Neural-network predictions for possibly hypothetical materials (not first-principles results):

ML-r2SCAN with HSE06 band edges run on alpha-BaCu2Se2, Er substitutional on Cu, in the growth environment that most promotes this defect (remark: further charges may be stable) finished: formation energy (E_F = E_g/2) = 4.03 eV
ML-r2SCAN with HSE06 band edges run on Ba6Sr3Sc2SbP7 (Aea2), As substitutional on P, in the growth environment that most promotes this defect (remark: further charges may be stable) finished: formation energy (E_F = E_g/2) = 0.08 eV
ML-r2SCAN+rVV10 with HSE06 band edges run on Se (P3_121), substitutional N atom, in the growth environment that most promotes this defect (remark: further charges may be stable) finished: formation energy (E_F = E_g/2) = 3.37 eV
ML-r2SCAN+rVV10 with HSE06 band edges run on Mg4ZnIn3BiS11 (P422), S-on-Bi antisite, in the growth environment that most promotes this defect (remark: further charges may be stable) finished: formation energy (E_F = E_g/2) = 1.62 eV
ML-r2SCAN with HSE06 band edges run on Sr3GeO5 (P4/ncc), Eu on Sr's site, in the growth that favours it most (remark: further charges may be stable) finished: formation energy (E_F = E_g/2) = -0.04 eV
ML-r2SCAN with HSE06 band edges run on Ba3MgNb2O9 (P-3m1), Cl on O's site, in the growth that favours it most (remark: further charges may be stable) finished: formation energy (E_F = E_g/2) = 1.00 eV
an ML model of the study of a defect (r2SCAN+rVV10, against HSE06's band edges) run on CdBe2Te3 (P31m), interstitial S (remark: further charges may be stable) finished: ΔE_f of the defect at midgap under optimal growth conditions for its formation = 2.07 eV
ML-r2SCAN with HSE06 band edges run on BaLi2SnS4 (P3_121), Li vacancy defect, in the growth environment that most promotes this defect (remark: further charges may be stable) finished: formation energy (E_F = E_g/2) = 0.55 eV
ML-r2SCAN with HSE06 band edges run on MgVP2O7 (P2_1/c), Mg vacancy defect, in the growth environment that most promotes this defect (remark: further charges may be stable) finished: formation energy (E_F = E_g/2) = -0.41 eV
ML-r2SCAN+rVV10 with HSE06 band edges run on AlSb (P6_3mc), Si substitutional on Al, in the growth environment that most promotes this defect (remark: further charges may be stable) finished: formation energy (E_F = E_g/2) = 1.02 eV
ML-r2SCAN with HSE06 band edges run on Zn2Ga3CuPb2S9 (P1), Cu-on-Zn antisite, in the growth environment that most promotes this defect (remark: further charges may be stable) finished: formation energy (E_F = E_g/2) = -0.31 eV
ML-r2SCAN with HSE06 band edges run on SrNb2O6 (Pbam), interstitial Nb, in the growth that favours it most (remark: further charges may be stable) finished: formation energy (E_F = E_g/2) = -2.72 eV
an ML model of the study of a defect (r2SCAN, against HSE06's band edges) run on ordered In0.5Al0.5N (Pna2_1), interstitial Nb atom (remark: further charges may be stable) finished: ΔE_f of the defect at midgap under optimal growth conditions for its formation = 4.84 eV
ML-r2SCAN with HSE06 band edges run on BaIn2O4 (P21/m), Sn on In's site, in the growth that favours it most (remark: further charges may be stable) finished: formation energy (E_F = E_g/2) = -0.70 eV
an ML model of the study of a defect (r2SCAN, against HSE06's band edges) run on TlInO2 (R-3m), Au substitutional on In (remark: further charges may be stable) finished: ΔE_f of the defect at midgap under optimal growth conditions for its formation = 1.83 eV
ML-r2SCAN with HSE06 band edges run on BaTiO3 (R-3), native O interstitial, in the growth environment that most promotes this defect (remark: further charges may be stable) finished: formation energy (E_F = E_g/2) = 1.31 eV